Estimated by a model fitted to DFT

orthorhombic YSi(001) on a face-centered cubic Ag(100) substrate by ML-estimated r²SCAN+rVV10 -> ideal work of separation 1.85 J/m²
cubic TiIr3(111) on a hexagonal Dy(10-10) substrate by ML-estimated r²SCAN+rVV10 -> ideal work of separation 3.95 J/m²
anti-ThCr2Si2-type La2BiO2(101) on a rhombohedral LaSb5O12(10-14) substrate by ML-estimated r²SCAN+rVV10 (remark: this method failed a lab check: work of separation) -> ideal work of separation 1.99 J/m²
Y(0001) on top of Ta-terminated TaN(10−12) (tungsten carbide structure) by ML-estimated r²SCAN+rVV10 (remark: this method has passed no lab check, and failed one on pairs that react) -> ideal work of separation 2.81 J/m²
pyrite-type PdSb2(111) on a monoclinic CuNbO3(021) substrate by ML-estimated r²SCAN+rVV10 (remark: this method failed a lab check: work of separation) -> ideal work of separation 1 J/m²
Pnnm CrB4(100) on P63/mmc Mg(0001) by ML-estimated r²SCAN+rVV10 -> ideal work of separation 2.97 J/m²
Pm-3m SrMg(100) on Fm-3m LiBr(100) by ML-estimated r²SCAN+rVV10 (remark: this method failed a lab check: work of separation) -> ideal work of separation 0.35 J/m²
Cmcm ZrSi2(001) on P21/m HfS3(001) by ML-estimated r²SCAN+rVV10 (remark: this method failed a lab check: work of separation) -> ideal work of separation 0.76 J/m²
Pnma Nb2C(100) on Fm-3m BaS(100) by ML-estimated r²SCAN+rVV10 (remark: this method failed a lab check: work of separation) -> ideal work of separation 1.25 J/m²
Pu2C3-type Y2C3(100) on a tetragonal InGaP2(001) [zincblende (100)] substrate by ML-estimated r²SCAN+rVV10 (remark: this method failed a lab check: work of separation) -> ideal work of separation 2.23 J/m²
orthorhombic Ca2Sn(001) on a cubic LiBr(100) substrate by ML-estimated r²SCAN+rVV10 -> ideal work of separation 0.5 J/m²
orthorhombic FeAl3Si2(001) on a tetragonal CuAu(001) substrate by ML-estimated r²SCAN+rVV10 -> ideal work of separation 3.64 J/m²